# Output of a DFT surrogate (not calculations)

When monoclinic Mg8RhBa2 (space group C2/m) is calculated with ML-r2SCAN meta-GGA, the ε_2 at 5 eV excluding the intraband (Drude) term is 2.14.
When monoclinic Ca3ZnNi3 (space group C2/m) is calculated with ML-r2SCAN meta-GGA, the ε_2 at 5 eV excluding the intraband (Drude) term is 3.05.
We ran ML-r2SCAN meta-GGA on hexagonal LaAgAs (space group P6_3/mmc) and found that its ε_2 at 5 eV excluding the intraband (Drude) term is 8.6.
We ran ML-r2SCAN meta-GGA on orthorhombic SrLaZr3 (space group Cmcm) and found that its ε_2 at 5 eV excluding the intraband (Drude) term is 4.37.